Neural-network predictions for materials that may not exist

According to ML-r2SCAN, Ba$_{2}$YReSe$_{6}$ (Fm-3m, no. 225) has a B$_{0}$ of 60 GPa.
At the ML-PBEsol level, HfIn$_{4}$C$_{4}$ (P-3m1, no. 164) shows a B$_{0}$ of 121 GPa.
According to ML-r2SCAN, Sr$_{3}$Rh$_{2}$Mo$_{9}$ (Immm, no. 71) has a B$_{0}$ of 115 GPa.
At the ML-r2SCAN level, SrOs$_{2}$ (P6$_{3}$/mmc, no. 194) shows a B$_{0}$ of 154 GPa.
At the ML-r2SCAN level, Co3Al2Si (P4/mmm) shows a B$_{0}$ of 205 GPa.
According to ML-r2SCAN, Nb$_{4}$Ni$_{3}$PIr$_{2}$Rh$_{2}$ (F-43m, no. 216) has a B$_{0}$ of 247 GPa.
At the ML-r2SCAN level, YMn3Cu2 (P6/mmm) shows a B$_{0}$ of 83 GPa.
At the ML-r2SCAN level, K$_{27}$NaLi$_{4}$Si$_{32}$ (R3, no. 146) shows a B$_{0}$ of 18.3 GPa.
According to ML-PBEsol, Zr7Ga2AsS9 (Pm-3m) has a B$_{0}$ of 102 GPa.
According to ML-r2SCAN, Sn7GeAu16 (Cmc21) has a B$_{0}$ of 95 GPa.
According to ML-r2SCAN+rVV10, Mg$_{3}$ScN$_{3}$ (P6$_{3}$/mcm, no. 193) has a B$_{0}$ of 134 GPa.
According to ML-r2SCAN, Bi$_{2}$TeSe$_{6}$ (P2$_{1}$/c, no. 14) has a B$_{0}$ of 17.3 GPa.
At the ML-r2SCAN level, ScPa$_{2}$Pd$_{3}$ (P4/mmm, no. 123) shows a B$_{0}$ of 125 GPa.
According to ML-r2SCAN, Zn2GaGePSe4 (I-4) has a B$_{0}$ of 54 GPa.
At the ML-r2SCAN level, KY$_{3}$F$_{10}$ (Fm-3m, no. 225) shows a B$_{0}$ of 92 GPa.
According to ML-r2SCAN, Cs$_{2}$SrSiO$_{4}$ (P2$_{1}$/m, no. 11) has a B$_{0}$ of 45.9 GPa.